Formula  Symmetry  Functional  Result
LaNiSi2  Cmcm, No. 63  ML-r²SCAN+rVV10  formation energy from the elements -0.85 eV per atom
AsRu6Sb5Ti6  P-62m, No. 189  ML-r²SCAN+rVV10  shear modulus μ 71 GPa
Fe3O4 (triiron tetraoxide)  C2/m, No. 12  ML-hybrid DFT (HSE06)  high-frequency relative permittivity 6.32
Si2VZn6  P-62m, No. 189  ML-DFT (r2SCAN)  ω_p 3.33 eV